{"formula": "Ca-Zn compound Ca5Zn6", "sg": "No. 65", "xc": "ML-r²SCAN", "unscreened plasma frequency [eV]": 4.42}
{"formula": "Mo2GeCo", "sg": "No. 194", "xc": "ML-r²SCAN", "unscreened plasma frequency [eV]": 3.48}
{"formula": "SiCoAl", "sg": "No. 189", "xc": "ML-r²SCAN", "unscreened plasma frequency [eV]": 3.93}
{"formula": "yttrium platinum silicide YPt11Si", "sg": "No. 12", "xc": "ML-r²SCAN", "unscreened plasma frequency [eV]": 3.59}
{"formula": "Y-Mg-In-Au compound Y5Mg10In9Au6", "sg": "No. 123", "xc": "ML-r²SCAN", "unscreened plasma frequency [eV]": 3.74}
{"formula": "calcium yttrium palladium germanide CaYPdGe", "sg": "No. 216", "xc": "ML-r²SCAN", "unscreened plasma frequency [eV]": 4.68}
{"formula": "BaAg2Au3", "sg": "Cmcm", "xc": "ML-r²SCAN", "unscreened plasma frequency [eV]": 3.76}
{"formula": "LiSnCu2P2", "sg": "P-3m1", "xc": "ML-r²SCAN", "unscreened plasma frequency [eV]": 4.67}
{"formula": "V7SnPd16W8", "sg": "Pmc21", "xc": "ML-r²SCAN", "unscreened plasma frequency [eV]": 2.32}
{"formula": "Y-Zr-Al compound YZr3Al8", "sg": "No. 160", "xc": "ML-r²SCAN", "unscreened plasma frequency [eV]": 2.26}
{"formula": "Th-Pb compound Th5Pb4", "sg": "No. 193", "xc": "ML-r²SCAN", "unscreened plasma frequency [eV]": 2.60}
{"formula": "BaIn2Bi2", "sg": "P63/mmc", "xc": "ML-r²SCAN+rVV10", "unscreened plasma frequency [eV]": 0.83}